MgPtTeO$_{6}$ (C2/c, no. 15) was studied in ML-DFT (r2SCAN), where its hole mass equals 3 m_e. Within ML-DFT (r2SCAN), amorphous SiO2/HfO2 with an oxide layer of 75% V and 25% Mg (remark: a learned potential made the glass; this method failed a lab check; the HfO2 is largely crystalline) is found to have a threshold shift of -0.20 V. Sc4MgCo2 (R-3m) was studied in ML-DFT (r2SCAN), where its bulk modulus equals 68 GPa. Within ML-r2SCAN+rVV10, the (11$\bar{2}$0) surface of K$_{6}$MnSe$_{4}$ (P6$_{3}$mc, no. 186) (from the bulk band edges) is found to have an ionization potential of 2.6 eV. Rb$_{2}$Y$_{2}$ZrSe$_{6}$ (C2/m, no. 12) was studied in ML-HSE06, on the structure from r2SCAN+rVV10, where its electronic permittivity in HSE06 equals 5.3. The (01$\bar{2}$) surface of La$_{3}$InCrS$_{7}$ (P1, no. 1) was studied in ML-r2SCAN+rVV10, where its ionization potential equals 4.5 eV. the amorphous SiO$_{2}$/HfO$_{2}$ interface modified by an oxide layer of 50 at.% Mg and 50 at.% Li on a cation basis was studied in ML-DFT (r2SCAN) (remark: a learned potential made the glass; this method failed a lab check; the HfO2 is largely crystalline), where its threshold shift equals -0.65 V. Within ML-DFT (r2SCAN), SiO$_{2}$–SrO glass (73 mol% SiO$_{2}$, 27 mol% SrO) (remark: a learned potential made the glass) is found to have a formation energy of -3.0 eV/atom.